README: all listed values are machine-learned estimates of what the stated method would give and should not be cited as calculations or measurements. Some random noise has been added.

If ML-HSE06 is used for a Ge dopant on a Si site neighboring a C dopant on a N site (Ge_Si–C_N) in beta-Si3N4, the resulting Eb (neutral defects, > 0 is attractive) is about 0.9 eV.
Note on the CuZn(110)/GaN(10-10) interface after the addition of silicon at 3/4 monolayer coverage (remark: this method failed its lab check): interfacial work of separation (both surfaces relaxed, impurity retained by the one that binds it more strongly) with ML-r2SCAN+rVV10 is 2.0 J m⁻².
We consider the zinc–silver complex (Zn_{Si}–Ag_{i}) in zinc blende SiGe (long-range-ordered alloy), for which the ML-HSE06 binding energy (positive if they attract) (between neutral defects) is about 1.7 eV.
The E_bind for neutral pair from neutral constituents (isolated defects minus complex) obtained with ML-HSE06 for the (Br_O + Sc_i) complex in HfO2 (Pca21) is -0.82 eV.
For the segregation energy per dopant atom for the antimony-on-Ge substitution at the buried interface of LaPt5-covered Ge(111) (remark: an idealized interface), the ML-r²SCAN value is about -1.1 eV.
Next is nitrogen on the Si sublattice located at the Si(111)/K boundary (remark: an idealized interface), where ML-r²SCAN puts the segregation energy per dopant atom at -2.2 eV.
The ML-HSE06 number for the binding energy of the complex for neutral defects (> 0 is attractive) of a complex of interstitial Zn and interstitial Zr (Zn_i–Zr_i) in rhombohedral LaAlO3 (R-3c, rhombohedral) is 0.6 eV.
Q: What is the ML-r²SCAN relaxed interfacial work of separation for the Ag(111)/C49-structured TiSi2(111) stack with fluorine at a coverage of 0.93 ML between the layers (remark: not checked against measurements)? A: 0.7 J m⁻².
According to ML-HSE06, the binding energy (positive if they attract) (between neutral defects) for a phosphorus–sulfur defect pair (P_C–S_i) in 3C-carborundum (F-43m) equals 2.27 eV.
The value we adopt for the ML-HSE06 binding energy of the complex (positive if bound) for neutral defects of W_Ca–Sn_Ca in cubic CaF2 (Fm-3m, No. 225) is 1.4 eV.
Going by ML-r²SCAN, the work of separation after relaxation for Bi(0001) bonded to NiSi2(110) with an amount of chlorine equivalent to 2.43 ML in between (remark: not checked against measurements) should be 0.9 J m⁻².
[ML-r²SCAN] The interface segregation energy (referenced to the dopant inside the semiconductor, negative if the best interface site attracts it) for carbon on a host lattice site at the buried interface of a-HfO2-covered Si3Ge(001) (remark: an idealized interface; a learned potential made the glass) is about -1.7 eV.
Using ML-r²SCAN, we find that the segregation energy (negative when the best interface site is more stable than a site inside the semiconductor) for Li (bcc) on Si(001) with an extra chlorine atom between lattice sites at the interface (remark: an idealized interface) is -5.97 eV.
If ML-HSE06 is used for a vacancy of N next to As on N's site in h-BN (P63/mmc), the resulting binding energy Eb (neutral pair from neutral constituents, isolated defects minus complex) is about 1.6 eV.
The ML-r2SCAN+rVV10 relaxed separation energy per unit area for Pd(111) in contact with MgAl2O4(001) across an interface containing 8.4 atoms/nm² of oxygen (remark: this method failed a lab check: a work of adhesion's change between two substrates) is 0.8 J m⁻².
The predicted film-substrate work of separation (including relaxation, with the impurity remaining on the surface where it is more stable) for the interface between Os(0001) and B-terminated TiB2(0001) containing 9.0 chlorine atoms per square nanometre (remark: not checked against measurements), using ML-r²SCAN, is 0.1 J m⁻².
With exchange and correlation described by ML-r²SCAN, the segregation energy (best interface site versus semiconductor bulk, negative values favour pile-up) for substitutional aluminum at the plane of contact between La and Ge(001) (remark: an idealized interface) is -0.7 eV.
